Surrogate-model predictions

We ran ML-r2SCAN+rVV10 on hexagonal aluminum nitride (10-10) with a cubic TbHg(111) overlayer (remark: this method failed a lab check: work of separation) and found that its work of separation is 2.23 J/m².
When Fd-3m Bi2Ru2O7(111) on R-3m RbDyS2(0001) is calculated with ML-r2SCAN+rVV10 (remark: this method failed a lab check: work of separation), the work of separation is 0.41 J/m².
When trigonal Sm2O2Se(01-11) with a cubic sodium chloride (100) overlayer is calculated with ML-r2SCAN+rVV10, the work of separation is 0.45 J/m².
We ran ML-r2SCAN+rVV10 on tetragonal barium ditelluride (112) with a fcc nickel(100) overlayer (remark: this method failed a lab check: work of separation) and found that its work of separation is 1.78 J/m².
When Rh(001) on YF3(010) (β-YF3 structure) is calculated with ML-r2SCAN+rVV10 (remark: this method failed a lab check: a work of adhesion's change between two substrates), the work of separation is 0.58 J/m².
When orthorhombic distrontium germanide (100) with a hexagonal holmium(0001) overlayer is calculated with ML-r2SCAN+rVV10 (remark: this method failed a lab check: work of separation), the work of separation is 1.38 J/m².
When fcc copper(110) with a cubic hafnium nitride (100) overlayer is calculated with ML-r2SCAN+rVV10, the work of separation is 2.34 J/m².
When cubic zinc selenide (100) with an orthorhombic SRO(010) overlayer is calculated with ML-r2SCAN+rVV10 (remark: this method failed a lab check: work of separation), the work of separation is 1.55 J/m².